Surrogate-model predictions for possibly hypothetical materials (not first-principles results):

When interstitial N in monoclinic ScMoN3 [C2/c, no. 15] is calculated with ML-r2SCAN with HSE06 band edges (remark: further charges may be stable), the acceptor level (0/-1) above E_v is 1.87 eV.
We ran ML-r2SCAN with HSE06 band edges on a Zn atom occupying a Hf lattice site in monoclinic Hf3SnO8 [P2, no. 3] (remark: further charges may be stable) and found that its acceptor level (0/-1) above E_v is 1.23 eV.